Task: estimate the ML-DFT (r2SCAN) result for Al and Hg on each other's sites in Al<sub>4</sub>HgAs<sub>4</sub>S [R3m] (charge: 0).
Answer: energy required to interchange two atoms on nearby lattice sites 0.37 eV